# Output of a DFT surrogate for possibly hypothetical materials (not first-principles results)

With ML-r2SCAN+U, we obtain for the Y–N exchange defect in Y4ON3 (R-3m) (charge: 0) an energy to exchange two nearby atoms of 11.00 eV. Calculations on Co7CuPt2 (P4/mmm) with ML-r²SCAN yield a formation energy of -0.02 eV per atom. With ML-r²SCAN, we obtain for molybdenum iron boride (P4/mbm) a resistivity at 300 K of 33.2 μΩ cm. With ML-r2SCAN+U+rVV10, we obtain for Pt(H2PO4)2·2H2O (P21/c) (remark: without LO-TO splitting) a highest zone-center phonon frequency of 3722 cm⁻¹. Calculations on a TaSi2/AlGaN2(0001) stack with ML-r2SCAN with HSE06 band edges (remark: this method failed a lab check) yield an electron barrier of 1.55 eV. Calculations on CsAlSiO4 (Pna21) (at 300 K) with ML-r²SCAN yield an isotopically pure lattice thermal conductivity of 1.67 W/(m K). With ML-r2SCAN+rVV10, we obtain for Cs2Ac2USe6 (C2/m) (remark: without LO-TO splitting) a highest zone-center phonon frequency of 184 cm⁻¹. With an ML model of the study of a defect (r2SCAN, against HSE06's band edges, with one trapped carrier's self-interaction removed), we obtain for an interstitial K atom in Sr4CeTi3AtO11 (Fmm2) (remark: further charges may be stable) a defect's formation energy in mid-gap, under the growth that favours it of 3.41 eV. With ML-HSE06, we obtain for Na3AgGeS4 (Cm) a formation energy of -0.87 eV per atom. With ML-r²SCAN, we obtain for a dilute Nb solute in La (P63/mmc) a heat of solution from its element of 1.23 eV. Calculations on Cmce Ga(001) on Pmn21 Cu2MgSiS4(110) with ML-r2SCAN+rVV10 with HSE06 band edges (remark: this method failed a lab check) yield an electron barrier of 1.81 eV. Calculations on Cu2MoTcNi2B4 (P3m1) with ML-r²SCAN yield a resistivity at 300 K of 27.8 μΩ cm. With ML-r²SCAN, we obtain for K2YRhF8 (P212121) a predicted band gap of 2.50 eV. Calculations on monolayer SnS on Sb(0001) with ML-r2SCAN+rVV10 yield a unrelaxed work of separation of 0.35 J/m². With an ML model of a dielectric-dependent hybrid+SOC, we obtain for the junction between β-In0.5Al0.5GaO3 and β-AlGaO3 on a (001) β-Al0.5Ga1.5O3 substrate (remark: this method failed a lab check) a hole barrier from the first layer into the second of 0.42 eV. With ML-r2SCAN+rVV10, we obtain for the baddeleyite-type ZrO2(111)/Cu3Au(111) interface (remark: this method failed a lab check) a work of separation of 0.88 J/m². Calculations on a-InP (atomic ratio In:P = 82:18) with ML-r2SCAN with HSE06's shift (remark: a learned potential made the glass; this method failed a lab check) yield a predicted Tauc gap of 0.76 eV. With ML-r²SCAN, we obtain for NaTb3Sc3SiBS13 (P1) a static dielectric constant of 15.4. Calculations on ML PtS2 in contact with Cd(10-10) with ML-r2SCAN+rVV10 yield a unrelaxed work of separation of 0.51 J/m². Calculations on magnesium titanate (Pmc21) with ML-r2SCANh (remark: without LO-TO splitting) yield a highest zone-center phonon frequency of 805 cm⁻¹. Calculations on GaGeSe (P63mc) with ML-r2SCAN+rVV10 (remark: without LO-TO splitting) yield a highest zone-center phonon frequency of 315 cm⁻¹. With ML-r2SCAN+rVV10, we obtain for Al(001) on PtSi(210) (MnP structure) (remark: this method failed a lab check) a work of separation of 2.20 J/m². Calculations on the (01-11) face of Hf2Tl2N (P-3m1) with ML-r²SCAN yield an adsorption energy of O by r2SCAN of -2.07 eV. With ML-r2SCAN+D3, we obtain for non-crystalline GaSiAsSeS (atomic ratio Ga:Si:As:Se:S = 19:22:9:34:16) (remark: a learned potential made the glass) a formation energy of -0.39 eV/atom.